Surrogate-model predictions

## body-centered tetragonal In(001)/cubic ScAl3(100) junction
estimated r²SCAN+rVV10 results
separation work: 1.58 J/m^2

## L12 HfIr3(111)/body-centered tetragonal In(110) junction
estimated r²SCAN+rVV10 results
separation work: 2.98 J/m^2

## Pb(111) on SnO2(110) (rutile structure)
estimated r²SCAN+rVV10 results
remark: this method failed a lab check: a work of adhesion's change between two substrates
ideal work of separation (W_sep): 0.97 J/m^2

## cubic TiIr3(100)/orthorhombic Ba2PdF6(100) junction
estimated r²SCAN+rVV10 results
remark: this method failed a lab check: work of separation
separation work: 1.65 J/m^2

## TiSi2(001) (Cmcm)/tetragonal MoO2(001) junction
estimated r²SCAN+rVV10 results
separation work: 2.16 J/m^2

## hexagonal AuSn(0001)/cubic DyH2(110) junction
estimated r²SCAN+rVV10 results
separation work: 2.01 J/m^2

## L12 Ni3Si(100)/hexagonal Nb3Se4(11-20) junction
estimated r²SCAN+rVV10 results
separation work: 2.1 J/m^2

## cubic KCl(100)/orthorhombic Ca2Sn(100) junction
estimated r²SCAN+rVV10 results
separation work: 0.38 J/m^2

## Ce(111) on C(110) (diamond structure)
estimated r²SCAN+rVV10 results
remark: this method failed its lab check
ideal work of separation (W_sep): 4.46 J/m^2

## tetragonal MoO2(100)/A15 Nb3Au(111) junction
estimated r²SCAN+rVV10 results
separation work: 3.16 J/m^2

## cubic FeNi3(110)/δ-UO3(110) junction
estimated r²SCAN+rVV10 results
remark: this method failed a lab check: work of separation
separation work: 2.14 J/m^2

## bcc K(110)/cubic InP(100) junction
estimated r²SCAN+rVV10 results
remark: this method failed a lab check: work of separation
separation work: 1.22 J/m^2